1. Sr₃InP₃ (space group Cmce, no. 64): ML-r²SCAN+rVV10 hole eff. mass 0.89 m0
2. Cs₅AtBr₄ (space group Immm, no. 71): ML-r²SCAN+rVV10 hole eff. mass 2.15 m0
3. Y2CuCsTe4 (space group Cmcm): ML-r²SCAN+rVV10 hole eff. mass 0.48 m0
4. Sm₂TiAg₆SeS₇ (space group Imm2, no. 44): ML-DFT-r2SCAN hole eff. mass 0.82 m0